Within ML-r2SCAN+rVV10 with HSE06 band edges, a RuAl(111) (Pm-3m)/Cu2GeS3(010) (Cc) stack (remark: this method failed a lab check) is found to have a Φ_Bn of 0.37 eV.

Within ML-r²SCAN, melt-quenched amorphous Fe87Zr7B6 (remark: a learned potential made the glass) is found to have a formation energy E_f of 0.09 eV atom⁻¹.

Within ML-r²SCAN, VRhSn (F-43m) is found to have an ε(0) of 43.8.

A (11-1)-oriented surface of Sr2V2O7 (strontium pyrovanadate) (C2/m) was studied in ML-r²SCAN, where its ionization potential equals 6.76 eV.

BiCsMg4Se8 (R3m) was studied in ML-HSE06, where its predicted E_g equals 0.85 eV.

Co2ZnSnGe (Pmma) was studied in ML-PBEsol, where its compression modulus equals 147 GPa.

BaIn2Al2 (P4/nmm) was studied in ML-r²SCAN, where its plasma frequency ω_p equals 3.88 eV.

the GdHg6(112) surface (P4/mmm) was studied in ML-r²SCAN, where its E_vac − E_F equals 3.81 eV.